Estimates, from a fitted model

# ML-estimated fundamental band gap [eV]; ML-estimated highest phonon frequency [cm-1]
Ga₉AgTe₁₄: 1.08 237
K₃CrS₃BrO (Pca2₁, No. 29): 2.04 759
K₂Mn₂S₃O₁₁.₉₆Se₀.₀₄ (P2₁3, No. 198): 5.63 1224
K₃TbI₆: 3.63 164
Rb₀.₇₅Ta₃Te₂N₀.₂₅O₁₂: 3.78 1016
RbNdZnS₃ (Cmcm, No. 63): 3.16 330
Y₂NI₃: 2.97 445
NdMnCrO₄: 2.63 673
KGaSe₃: 2.09 295
AgSnGaS₄: 2.35 379
Cs₂LiErBr₆: 5.89 213
PrHBr2: 4.47 887
CeTeF: 1.66 262
Ba₂LaPO₆: 5.68 958
LiHf₂PdF₁₁: 3.49 712
Cd₁₂Ge₁₇(Rh₄O₂₉)₂: 2.47 815
Ca₃Zr₂(SiS₄)₃: 2.35 555
EuLiFSe₄: 1.03 381
SrMgGeSe₄: 2.41 333
LiLaSi₀.₉₇Ge₀.₀₃S₄ (Ama2, No. 40): 3.71 561
GaSe4As: 1.87 309
Cu₁.₈₅Zn₀.₆₆Cd₀.₄₁₈Hg₀.₀₂₂SnS₄.₁: 1.37 358
SmTlSe2: 1.48 155
Li₀.₅Na₀.₅CaVO₄: 3.66 909